Throughout this document, values are a machine-learned model's estimates of what the named functional would produce, not calculations or measurements. Some random noise has been added.

Evaluating the pair binding energy (neutral pair from neutral constituents, energy cost of separating the pair) for a defect pair of Li at an interstitial site and H at an interstitial site in α-germanium with ML-HSE06 gives 0.6 eV.
Density functional theory with ML-HSE06 puts the interstitial binding energy (relative to the existing neutral cluster and a distant neutral interstitial, positive if bound) for the aluminum interstitial bound to the vacancy-centred Be4V cluster in diamond cubic silicon (Fd-3m, no. 227) at about 3.3 eV.
ML-HSE06 interstitial trapping energy (energy before capture minus energy after, neutral charge states throughout) for the Sn2V cluster in diamond cubic Si (Fd-3m) with the chromium interstitial attached: 2.25 eV.
For the binding energy (positive if they attract) (between neutral defects) of Ba at a substitutional site next to Zn at a substitutional site in diamond cubic Si, ML-HSE06 yields 2.1 eV.
System: a nearest-neighbor Br_Si–Zn_Si pair in diamond cubic Si (Fd-3m); functional: ML-HSE06; binding energy (positive if they attract) (between neutral defects): 2.9 eV.
For the cumulative binding energy for a dopant-vacancy complex of composition As2N2V in diamond-cubic Ge (remark: all defects neutral), the ML-HSE06 value is about 6.5 eV.
Next is the Cu_Ge-Agᵢ associate in diamond-cubic Ge (Fd3̄m), where ML-HSE06 puts the binding energy (> 0 is attractive) for neutral pair from neutral constituents at 1.0 eV.
Going by ML-HSE06, the total binding energy for the N2B2V complex in diamond-cubic Ge (Fd-3m) (remark: all defects neutral) should be about 4.0 eV.
Entry for the complex formed when one nitrogen atom in an interstitial position joins a single GaV defect in diamond-cubic Ge (Fd-3m): ML-HSE06 trapping energy (energy released when the neutral cluster binds one more neutral interstitial) = 3.9 eV.
Next is the defect in diamond-cubic Ge (Fd-3m) made by adding an extra tantalum atom between lattice sites to a monovacancy with three Si substituted in its first shell, where ML-HSE06 puts the capture energy (drop in energy on adding one neutral interstitial to the neutral cluster) at 3.9 eV.
If you need the binding energy Eb (neutral pair from neutral constituents, positive = bound) for a pair made of an Y substitutional and the Pt interstitial in diamond cubic Si (Fd-3m), ML-HSE06 gives 2.79 eV.
According to ML-HSE06, the binding energy (positive if they attract) (between neutral defects) for a gold–hafnium defect pair (Au(i)–Hf(Ge)) in zinc blende SiGe (an ordered alloy) equals 2.7 eV.
As for interstitial Li next to interstitial Nb in diamond cubic Si (Fd-3m), the Eb for neutral defects (positive means attraction) with ML-HSE06 comes out at 0.6 eV.
Question: For a complex of one vacancy and one Be and three C on adjoining lattice sites in diamond cubic silicon (Fd3̄m), what is the total binding energy (fully separated minus clustered, neutral charge states throughout) in ML-HSE06? Answer: 3.6 eV.
Density functional theory with ML-HSE06 puts the cumulative binding energy for a vacancy decorated with two Si and two Bi on adjacent substitutional sites in Ge (remark: all defects neutral) at 3.5 eV.
Note that the ML-HSE06 binding energy (positive if they attract) (between neutral defects) for a Sn–Ag defect pair (Sn_Si–Ag_i) in zinc blende Si0.5Ge0.5 (ordered alloy structure) is about 0.16 eV.
As for a Li_i-Au_Ge pair in zinc blende Si0.5Ge0.5 (ordered arrangement of the alloy atoms), the complex binding energy for neutral defects (positive = bound) with ML-HSE06 comes out at 1.2 eV.
